Estimates from a network trained on simulations for real and hypothetical materials (not simulated directly).

## Cu3Au(111) coating on X2 oxyorthosilicate-structured Y2SiO5(−111)
ML-r2SCAN+rVV10 results
remark: this method failed a lab check
effective work of adhesion min(W_sep, 2γ_metal): 1.0 J m-2